Compound & Space group & Method & Visible light transmission (VLT) through a 10 nm film [%] \\
\hline
CaLa3Pd & Cmmm & ML-r²SCAN & 31.9 \\